Estimated by a model fitted to DFT

ML-estimated r2SCAN gives vacancy-assisted S on O sites (with V_O) with charge 0 in bixbyite Y2O3 a migration energy of 2.76 eV.

ML-predicted HSE06 gives a single F interstitial as a nearest neighbour of Si on the N sublattice in wurtzite GaN a binding energy associated with Si_N(+5) + F_i(+1) → Si_N–F_i(+6) of 3.41 eV.

surrogate HSE06 gives the nearest-neighbour configuration of the Ge_Sc substitutional defect and the Fe_Sc substitutional defect in C-type Sc2O3 (remark: shallow levels aren't counted) a ε(+1/0) referenced to the valence band edge of 2.95 eV.

estimated r2SCAN gives diffusing N interstitials in charge state -2 in zinc-blende CdTe a rate-limiting migration barrier of 1.06 eV.

ML-HSE06 gives the V_In defect with the F interstitial as its nearest neighbour in zinc-blende InP (remark: shallow levels aren't counted) a distance of the +1/0 level below the conduction band of 1.02 eV.

ML-estimated HSE06 predicts that Ge in place of one Si atom paired with a Pd_Si substitution in diamond cubic Si (remark: shallow levels aren't counted) has a ε(+1/0) − E_V of 0.32 eV.

ML-HSE06 predicts that a Sn atom occupying a Ge site paired with an extra, interstitial F atom in diamond-cubic Ge has a binding energy of the neutral pair of -0.01 eV.

surrogate HSE06 predicts that the C_Al-N_Al complex in wurtzite AlN (remark: shallow levels aren't counted) has a +1/0 level, VBM-referenced of 2.78 eV.

estimated HSE06 predicts that La replacing a Zn atom next to a Na_Zn substitution in wurtzite ZnO [P63mc] has a binding energy at E_F = the conduction band's bottom of 0.49 eV.

ML-estimated HSE06 gives the Ba_Mg-V_Mg pair in rock-salt MgO a pair binding energy (Ba_Mg(+1) + v_Mg(0) → Ba_Mg–v_Mg(+1)) of 2.18 eV.

ML-predicted HSE06 predicts that Cd in place of one Hf atom next to Sn replacing a Hf atom in monoclinic HfO2 (remark: shallow levels aren't counted) has a ε(-2/-4) referenced to the valence band edge of 4.86 eV.

estimated HSE06 predicts that the C_O-Cu_Si complex in α-quartz SiO2 has a fixed-charge binding energy for C_O(0) + Cu_Si(-3) → C_O–Cu_Si(-3) of 0.51 eV.